{"compound": "Y6GaS4", "space_group": "Cmcm", "system": "neutral Ga vacancy, Ga-rich", "method": "ML-r²SCAN+rVV10", "formation energy [eV]": 2.64}
{"compound": "AlHf2KN4", "space_group": "P1", "method": "ML-HSE06", "predicted bandgap energy [eV]": 3.39}
{"compound": "Cs2Ba2GaV3O12", "space_group": "R3m", "method": "ML-PBEsol+U", "clamped-ion dielectric permittivity ε(∞)": 3.55}
{"compound": "BiGe2Mo2O11Sb", "space_group": "P4_2nm", "method": "ML-r²SCAN+U", "remark": "without LO-TO splitting", "highest optical phonon frequency at Γ [1/cm]": 800}